# Neural-network predictions for real and hypothetical materials (not simulated directly)

Cd2Al2O5 (Cc) by ML-HSE06 hybrid DFT → estimated band gap 2.98 eV
Ca3Mg2Sn2Ge3N10 (P-1) by ML-HSE06 hybrid DFT → estimated band gap 2.94 eV
ZnIn4Al2SiP8 (P2) by ML-HSE06 hybrid DFT → estimated band gap 2.18 eV
RbKH2Br4 (I422) by ML-HSE06 hybrid DFT → estimated band gap 5.62 eV
AuWSe3 (P-1) by ML-HSE06 hybrid DFT → estimated band gap 0.07 eV
Cd14SiTe16 (I-42m) by ML-HSE06 hybrid DFT → estimated band gap 1.44 eV
Pb4GeS6 (Cc) by ML-DD-r²SCANH with spin-orbit coupling → estimated band gap 2.22 eV
BaBe2(PO4)2 (P21/c) by ML-HSE06 hybrid DFT → estimated band gap 7.77 eV
AgLaTe2 (P-3m1) by ML-GW (G0W0@r²SCAN) → estimated band gap 1.77 eV
Ag3TeSe (P21/c) by ML-HSE06 hybrid DFT → estimated band gap 0.04 eV
HoOCl (R-3m) by ML-GW (G0W0@r²SCAN) (remark: 4f levels left out) → estimated band gap 7.05 eV
Pd2VSb (P4/mmm) by ML-HSE06 hybrid DFT → estimated band gap 0.00 eV
Ca2MnSnO6 (P4/mmm) by ML-HSE06 hybrid DFT → estimated band gap 1.58 eV
Tb(SO3)Br (Pnma) by ML-HSE06 hybrid DFT (remark: 4f levels left out) → estimated band gap 5.78 eV
FrHIF (Pm) by ML-HSE06 hybrid DFT → estimated band gap 4.75 eV
Cs4Tl8La4SeTe11 (Pm) by ML-DD-RSH-CAM with spin-orbit coupling → estimated band gap 1.57 eV